Estimated by a model fitted to DFT

Calculations on a single Si interstitial in the first coordination shell of Fe at an interstitial site in silicon with surrogate HSE06 yield a binding energy for E_F pinned at the valence band's top of 0.1 eV.
Calculations on La on Sn's site next to S on O's site in rutile SnO2 with ML-estimated HSE06 yield a defect-pair binding energy for La_Sn(-1) + S_O(+4) → La_Sn–S_O(+3) of 2.54 eV.
With ML-HSE06, we obtain for La on the Si sublattice immediately neighbouring S occupying one N site in beta-Si3N4 [P63/m] a binding energy (attraction positive) for La_Si(+1) + S_N(+1) → La_Si–S_N(+2) of 0.53 eV.
Calculations on Si substituting for Al adjacent to substitutional Si on the Al site in sapphire (Al2O3) with ML-HSE06 yield a binding energy (positive if they attract) (Fermi level at the valence band's top) of -0.4 eV.
With ML-predicted HSE06, we obtain for a vacant O site next to interstitial Cu in low quartz (SiO2) a binding energy (positive if they attract) (between neutral defects) of 1.78 eV.
With estimated HSE06, we obtain for a complex of Al replacing a Hf atom and Cu in place of one Hf atom in HfZrO4 [Pc] (an ordered alloy) a binding energy of the neutral pair of 1.32 eV.
With ML-HSE06, we obtain for Nb on W's site next to Re on W's site in bulk 2H-WSe2 a E_B (neutral) of 1.45 eV.
Calculations on K at a site normally held by Si and a single Al atom replacing C side by side in 4H-SiC with ML-predicted HSE06 yield a binding energy (positive if they attract) (between neutral defects) of 2.76 eV.
Calculations on a complex of substitutional antimony on the germanium sublattice and a cobalt interstitial in diamond-cubic Ge with estimated HSE06 yield a pair binding energy for a Fermi level at mid-gap of -0.35 eV.
Calculations on Br on O's site next to Ca on Hf's site in monoclinic HfO2 [P21/c] with ML-HSE06 yield a charge-neutral pair binding energy of 5.14 eV.
Calculations on Be on C's site next to interstitial Fe in cubic diamond (C) with estimated HSE06 yield a binding energy (positive if they attract) (Fermi level at mid-gap) of 3.79 eV.
Calculations on interstitial Be paired with interstitial Be in wurtzite GaN [P63mc] with ML-predicted HSE06 yield a fixed-charge binding energy (q = +2) of -0.2 eV.
Calculations on Ag at a site normally held by Al next to one C atom in place of a host N atom in wurtzite AlN [P63mc] with estimated HSE06 yield an association energy for Ag_Al(-1) + C_N(0) → Ag_Al–C_N(-1) of 1.12 eV.
Calculations on C on B's site next to Li on B's site in c-BN with ML-predicted HSE06 yield a E_B (neutral) of 5.66 eV.
With estimated HSE06, we obtain for B at a Zn site next to a Zn vacancy in zinc-blende ZnS a pair binding energy (B_Zn(+1) + v_Zn(0) → B_Zn–v_Zn(+1)) of 0.52 eV.
Calculations on the W-on-Ga substitution paired with As on the Ga sublattice at nearest-neighbour distance in ZB GaAs with ML-HSE06 yield an energy gain upon As_Ga(+2) + W_Ga(+1) → As_Ga–W_Ga(+3) of -0.29 eV.